Surrogate-model predictions for known or invented materials:

[ML-r2SCAN+rVV10 with HSE06 band edges] tellurium dioxide (101) covered by nickel(111): electron barrier = 1.76 eV
[ML-r2SCAN+rVV10 with HSE06 band edges] sodium oxide (110) covered by bismuth(0001): electron barrier = 1.19 eV
[ML-r2SCAN+rVV10 with HSE06 band edges] Al-terminated lithium aluminate (101) covered by CuAu(101): electron barrier = 3.50 eV
[ML-r2SCAN+rVV10 with HSE06 band edges] lithium metasilicate (100) covered by tin(100): electron barrier = 3.72 eV
[ML-r2SCAN+rVV10 with HSE06 band edges] scandium nitride (001) covered by platinum(001): electron barrier = 0.14 eV
[ML-r2SCAN+rVV10 with HSE06 band edges] Au(001) on YVO4(100) (zircon structure): electron barrier = 0.66 eV
[ML-r2SCAN+rVV10 with HSE06 band edges] Ir(001) on NaCl(001) (rock salt structure): electron barrier = 3.17 eV
[ML-r2SCAN+rVV10 with HSE06 band edges] rutile-structured silica(100) covered by platinum(001): electron barrier = 3.17 eV
[ML-r2SCAN+rVV10 with HSE06 band edges] magnesium titanate (0001) covered by cobalt(0001): electron barrier = 2.14 eV
[ML-r2SCAN+rVV10 with HSE06 band edges] yttrium orthoaluminate (001) covered by rhodium(111): electron barrier = 3.87 eV
[ML-r2SCAN+rVV10 with HSE06 band edges] Ir(001) on SrMoO4(001) (scheelite structure): electron barrier = 1.40 eV
[ML-r2SCAN+rVV10 with HSE06 band edges] Zn(0001) on Sr-ended SrHfO3(101) (orthorhombic perovskite structure): electron barrier = 2.38 eV
[ML-r2SCAN+rVV10 with HSE06 band edges] Zn(0001) on BaWO4(101) (scheelite structure): electron barrier = 2.54 eV
[ML-r2SCAN+rVV10 with HSE06 band edges] Au(001) on AlN(10−10) (wurtzite structure): electron barrier = 3.43 eV
[ML-r2SCAN+rVV10 with HSE06 band edges] corundum-structured gallium oxide (0001) covered by tantalum(110): electron barrier = 0.61 eV
[ML-r2SCAN+rVV10 with HSE06 band edges] barium fluoride (110) covered by silver(001): electron barrier = 3.89 eV